Calculated results with some random noise added

1. β-gallium oxide, Ga–S complex (Ga_{i}–S_{O}): approximate HSE06 binding energy (positive if they attract) (S_O(0) + Ga_i(+1) → S_O–Ga_i(+1)) -0.15 eV
2. wurtzite GaN (P63mc), Cd on Ga's site next to F on N's site: approximate HSE06 binding energy (positive if they attract) (Cd_Ga(-1) + F_N(0) → Cd_Ga–F_N(-1)) 0.7 eV
3. HfZrO4 (HZO) (Pc), Sc–N complex (Sc_{Hf}–N_{O}), an ordered alloy: approximate HSE06 binding energy (positive if they attract) (N_O(+3) + Sc_Hf(-1) → N_O–Sc_Hf(+2)) 0.66 eV
4. molybdenite (molybdenum disulfide) (P6_3/mmc), H–Ta complex (H_{i}–Ta_{Mo}): approximate HSE06 binding energy (positive if they attract) (Ta_Mo(-1) + H_i(0) → Ta_Mo–H_i(-1)) -0.01 eV
5. diamond cubic Si (Fd-3m), B on Si's site next to Bi on Si's site: approximate HSE06 binding energy (positive if they attract) (between neutral defects) 1.95 eV
6. ferroelectric orthorhombic hafnium oxide, Si–La complex (Si_{Hf}–La_{Hf}): approximate HSE06 binding energy (positive if they attract) (La_Hf(-1) + Si_Hf(0) → La_Hf–Si_Hf(-1)) 0.78 eV
7. 2H-tungsten disulfide, vacancy–O complex (V_{W}–O_{S}): approximate HSE06 binding energy (positive if they attract) (O_S(0) + v_W(-1) → O_S–v_W(-1)) 0.58 eV
8. beta-silicon nitride (P6_3/m), Mg–C complex (Mg_{Si}–C_{Si}): approximate HSE06 binding energy (positive if they attract) (C_Si(0) + Mg_Si(-1) → C_Si–Mg_Si(-1)) 1.19 eV